Estimated by a model fitted to DFT

wurtzite gallium nitride (No. 186), V_Ga–S_N center; surrogate HSE; binding energy E_b (> 0 is attractive) for (S_N-V_Ga)^• from S_N^• + V_Ga^× 1.83 eV
rhombohedral lanthanum aluminate, P_La–Mg_Al center; ML-estimated HSE; binding energy E_b (> 0 is attractive) for (Mg_Al-P_La)^•• from Mg_Al^× + P_La^•• 0.78 eV
monoclinic hafnium oxide, Te_O–Sr_Hf center; estimated HSE; binding energy E_b (> 0 is attractive) for (Sr_Hf-Te_O)^•• from Sr_Hf′′ + Te_O^•••• 3.08 eV
cubic boron arsenide (No. 216), Zr_B–Sr_B center; ML-predicted HSE; binding energy E_b (> 0 is attractive) for (Sr_B-Zr_B)^•• from Sr_B^• + Zr_B^• 0.15 eV
bixbyite indium oxide (No. 206), C_O–Be_In center; ML-estimated HSE; binding energy E_b (> 0 is attractive) for (Be_In-C_O)^••••• from Be_In′ + C_O^•••••• 4.24 eV
diamond cubic silicon (No. 227), S_Si–Ag_Si center; ML-predicted HSE; binding energy E_b (> 0 is attractive) for (Ag_Si-S_Si)′ from Ag_Si′ + S_Si^× 2.27 eV
rutile tin dioxide, F_O–Be_Sn center; ML-predicted HSE; binding energy E_b (> 0 is attractive) for (Be_Sn-F_O)^× from Be_Sn′ + F_O^• 1.21 eV
2H-tungsten diselenide, N_i–Br_Se center; surrogate HSE; binding energy E_b (> 0 is attractive) for E_F = E_v + E_g/2 0.47 eV
tetragonal strontium titanate, Ta_Ti–Li_Ti center; surrogate HSE; binding energy E_b (> 0 is attractive) for neutral pair from neutral constituents 3.14 eV
2H-aluminum nitride, Li_i–Mn_Al center; surrogate HSE; binding energy E_b (> 0 is attractive) for (Mn_Al-Li_i)^× from Mn_Al′ + Li_i^• 0.9 eV
cubic yttrium oxide (No. 206), Cu_i–Mg_Y center; estimated HSE; binding energy E_b (> 0 is attractive) for neutral pair from neutral constituents 4.8 eV
IGZO (No. 10), Co_i–Al_Zn center, chemically ordered alloy; ML-HSE; binding energy E_b (> 0 is attractive) for (Al_Zn-Co_i)^••• from Al_Zn^• + Co_i^•• -0.91 eV
low quartz (silica), S_O–Cu_Si center; surrogate HSE; binding energy E_b (> 0 is attractive) for neutral pair from neutral constituents 4.39 eV
cubic indium phosphide (No. 216), O_i–Cd_In center; ML-predicted HSE; binding energy E_b (> 0 is attractive) for neutral pair from neutral constituents 0.01 eV
zinc-blende gallium arsenide (No. 216), Lu_Ga–As_Ga center; ML-estimated HSE; binding energy E_b (> 0 is attractive) for (As_Ga-Lu_Ga)^• from As_Ga^• + Lu_Ga^× 0.09 eV
monoclinic ZrO2 (P21/c), Al on Zr's site next to interstitial Fe; surrogate HSE; binding energy E_b (> 0 is attractive) for (Al_Zr-Fe_i)′′ from Al_Zr′ + Fe_i′ 0.44 eV